ML estimates for known or invented materials (not first-principles results)

Compound; Space group; Method; Result
Ce3Ge6N11; P4bm; ML-hybrid DFT (HSE06); refractive index n 2.3
ZnPd15Cu4; P4/mmm; ML-DFT (r2SCAN); saturation magnetisation μ_0M_s 0.07 T